These calculated values have been blurred a little, so none is exact

With approximate hybrid DFT (HSE06), we obtain for Al on La's site in hexagonal La2O3 (space group P-3m1) a (0/-) defect level below the bottom of the conduction band of 0.18 eV.